ML-r2SCAN+rVV10 with HSE06 band edges predicts that monolayer PdS2 on NbS2 (remark: this method failed a lab check) has an electron barrier of 1.66 eV.